Crystal  Symmetry  Functional  Result
VO2Cl  Pnma  ML-r2SCAN  hole effective mass mh* 3.5 m_e
FrSeF5  P2_1/m  ML-r2SCAN  hole effective mass mh* 9.5 m_e
K2Ca2BiSb  P4mm  ML-HSE06 with spin-orbit coupling where it matters, averaged at 300 K, over all directions  average hole effective mass (HSE06) 2.87 m_e
C12H12Ag2AlN8  P-42_1c  ML-r²SCAN+rVV10  hole effective mass mh* 7.2 m_e
Sc3Ag4BiS4O4  P2/c  ML-r2SCAN  hole effective mass mh* 0.90 m_e
MnCd3NiBr10  P-3  ML-r²SCAN+U+rVV10  hole effective mass mh* 3.3 m_e
BaSrCo6C8O24  R3  ML-r²SCAN+U  hole effective mass mh* 11.5 m_e
SbOF3  P4_2/mnm  ML-r²SCAN+rVV10  hole effective mass mh* 4.3 m_e
Ba2SnGe3Te2Se4  P-1  ML-r²SCAN+rVV10  hole effective mass mh* 0.83 m_e
Ce2Ca7O17Cl2  P2/c  ML-r2SCAN  hole effective mass mh* 6.5 m_e
KCoC4O4  C2/c  ML-r2SCAN  hole effective mass mh* 22.4 m_e
K2AcBiTe4  P2/m  ML-r²SCAN+rVV10  hole effective mass mh* 1.17 m_e
K2AgH3  C2  ML-r2SCAN  hole effective mass mh* 2.24 m_e
InAlSnO4  P2_1/c  ML-r²SCAN+rVV10  hole effective mass mh* 1.60 m_e
RbCeAgS3  F-43m  ML-r²SCAN+rVV10  hole effective mass mh* 1.70 m_e
KLi3Ti2F12  R-3  ML-r2SCAN  hole effective mass mh* 22.1 m_e
Rb2SiAsP  Pc  ML-r2SCAN  hole effective mass mh* 1.28 m_e
Tl2Ni(SeO4)2·6H2O  P21/c  ML-r2SCAN  hole effective mass mh* 6.4 m_e
AgHgInS3  Cm  ML-r²SCAN+rVV10  hole effective mass mh* 0.77 m_e
CuAl2Sn2P5  P1  ML-r²SCAN+rVV10  hole effective mass mh* 0.54 m_e
ZnH8C6O4  P-1  ML-r²SCAN+rVV10  hole effective mass mh* 6.4 m_e
YSnBTeO8  P2/m  ML-r2SCAN  hole effective mass mh* 6.4 m_e
Sr7TlCo3As14S33  C2/c  ML-r²SCAN+rVV10  hole effective mass mh* 5.8 m_e
SrGa4Se7  Pmn2_1  ML-r²SCAN+rVV10  hole effective mass mh* 1.37 m_e
MgIn2Te3S  P1  ML-r²SCAN+rVV10  hole effective mass mh* 0.65 m_e
K2Pu3O8(SeO3)2  P-1  ML-r2SCAN  hole effective mass mh* 8.2 m_e
K2MgNp3O12  C2/m  ML-r²SCAN, averaged at 300 K, over all directions  ⟨mh*⟩ 20.9 m_e
Ca2UO2(PO4)2  P3  ML-r2SCAN  hole effective mass mh* 8.2 m_e
TlMnSnBr6  P312  ML-r²SCAN+U+rVV10  hole effective mass mh* 1.96 m_e
Re3H12Au4S3O14  C2  ML-r²SCAN+rVV10  hole effective mass mh* 5.3 m_e
Mg4Ga8TiSn3N16  I-4m2  ML-r2SCAN  hole effective mass mh* 1.50 m_e
NiVO3F  Pnma  ML-r2SCAN  hole effective mass mh* 6.7 m_e